ML estimates for known or invented materials.

We ran ML-r2SCAN meta-GGA on melt-quenched amorphous Si₀.₈₈Al₀.₁₂OxNy (N/(N+O) = 0.35) (remark: a learned potential made the glass) and found that its static dielectric constant is 5.84.
We ran ML-r2SCAN meta-GGA on a neutral In vacancy in InAlSe2 (I4/mcm) (In-rich) and found that its defect formation energy is 0.62 eV.
We ran ML-r2SCAN meta-GGA on MnNi9Sb2 (P4/mmm) and found that its plasma frequency is 2.53 eV.
When ordered KAcTa₁.₅Nb₀.₅O₇ (#99) is calculated with ML-HSE06 hybrid DFT, the estimated band gap is 3.17 eV.
We ran ML-r2SCAN meta-GGA on Ca₂BeN₂ (#4) and found that its estimated band gap is 1.82 eV.
We ran ML-r2SCAN meta-GGA on Ni₂PtBi₆ (#162) (remark: without LO-TO splitting) and found that its top optical phonon is 188 cm⁻¹.
When Sr in the Pd matrix (T = 650 K) is calculated with ML-r2SCAN meta-GGA, the free energy of segregation to grain boundaries is -1.05 eV.
We ran ML-r2SCAN+rVV10 on Pb (001) on Mo-terminated MoC (0001) (remark: this method failed a lab check) and found that its work of separation is 2.28 J/m².
We ran ML-r2SCAN with HSE06 band edges on the GaN (0001)–ZrSi₂ interface (remark: this method failed a lab check) and found that its electron barrier is 0.53 eV.
When Ti₄CrMo₃Ga₈ (#123) is calculated with ML-GGA-PBEsol, the bulk modulus is 153 GPa.
When BeAlSbTe (#9) is calculated with ML-r2SCAN meta-GGA, the electronic permittivity by r2SCAN is 8.7.
When HoFeSi₂ (#63) is calculated with ML-r2SCAN meta-GGA, the shear modulus is 71 GPa.
We ran ML-r2SCAN meta-GGA on BaYCuS₃ (#63) and found that its electronic permittivity by r2SCAN is 5.98.
When Sb replacing S (Sb_S) in Ba₂SiS₄ (#14) is calculated with ML-r2SCAN with HSE06 band edges (remark: further charges may be stable), the transition level above valence band (0/-1) is 2.02 eV.
We ran ML-r2SCAN+U on CsCuFeF₆ (#1) (remark: without LO-TO splitting) and found that its top optical phonon is 578 cm⁻¹.
When Pn-3m Ag2O(110) on Pn-3m Cu2O(110), fit 2 is calculated with ML-r2SCAN+rVV10 with HSE06 band edges, the valence offset (film less substrate) is -0.02 eV.